Estimates from a network trained on simulations for possibly hypothetical materials

MoNbBa2O6 (100) in C2/m, from the bulk band edges by ML-HSE -> EA 1.41 eV
C3H4KN3OW3 in P-1, (101) surface, from the bulk band edges by ML-r2SCAN+rVV10 -> EA 2.72 eV
Ir(PaO3)4 in P42/n, (100) surface, from the bulk band edges by ML-r2SCAN+rVV10 -> EA 5.62 eV
PbTiO4 (107) in I41md, from the bulk band edges by ML-HSE -> EA 5.85 eV
tritin tetroxide (Sn3O4) in Pbam, (010) surface, from the bulk band edges by ML-r²SCAN -> EA 3.52 eV
Bi2S2Se in C2/c, (100) surface, from the bulk band edges by ML-r2SCAN+rVV10 -> EA 4.38 eV
Ga2O2Se in P-3m1, (10-10) surface, from the bulk band edges by ML-r²SCAN -> EA 5.19 eV
Al2InAg3Se6 (301) in I-4, from the bulk band edges by ML-r2SCAN+rVV10 -> EA 4.68 eV